Formula	Symmetry	System	Method	Remark	(0/-) thermodynamic transition level above the valence band edge [eV]
triclinic barium zinc pyrophosphate	P-1	N_O center	ML-r2SCAN with HSE06 band edges	further charges may be stable	2.37
RbAg2NbSe4	Ama2	Ho on Ag's site	ML-DD-RSH-CAM	further charges may be stable; 4f levels left out	2.52
monoclinic HfMg2ZrN4	P2_1/m	N_i center	ML-HSE	further charges may be stable	1.18
orthorhombic zirconia	Pbca	Fe_Zr center	ML-r2SCAN with HSE06 band edges	further charges may be stable	1.39
monoclinic Ba2Ti4O9F2	C2/m	Al_Ti center	ML-DD-RSH-CAM	further charges may be stable	2.04
Mg3BN3	P4/mmm	Zr on Mg's site	ML-DD-RSH-CAM	further charges may be stable	2.05
tetragonal NaLi2PSe4	I-42m	N_Se center	ML-HSE	further charges may be stable	0.68
laurionite-type barium hydroxychloride	-	Cl_O center	ML-r2SCAN+rVV10 with HSE06 band edges	further charges may be stable	3.96
orthorhombic lanthanum scandate	Ibca	Va_O center	ML-HSE	further charges may be stable	4.81
monoclinic Mg2Ti(CN2)N2	C2/c	Ti_N center	ML-r2SCAN with HSE06 band edges	further charges may be stable	2.11
orthorhombic LiWSbO6	Pna2_1	W_Li center	ML-HSE	further charges may be stable	3.83
cubic GaAl3P4	P-43m	P_Ga center	ML-DD-RSH-CAM	further charges may be stable	2.32
Tb2P4O9	P-1	O vacancy	ML-DD-RSH-CAM	further charges may be stable; 4f levels left out	4.43
cubic yttrium oxide	Ia-3	Mg_Y center	ML-HSE	further charges may be stable	0.95
cubic ScNiSb	F-43m	C_Sb center	ML-HSE	further charges may be stable	0.01
monoclinic CaAgScS3	P2_1/m	Mn_Sc center	ML-r2SCAN with HSE06 band edges	further charges may be stable	0.35